Output of a DFT surrogate for known or invented materials

[ML-r2SCAN meta-GGA] Sc12Bi3AsC4 in P-6m2: resistivity at 300 K = 80 μΩ cm
[ML-PBEsol + SOC] LuTe2 in I41/amd: resistivity at 300 K = 32.9 μΩ cm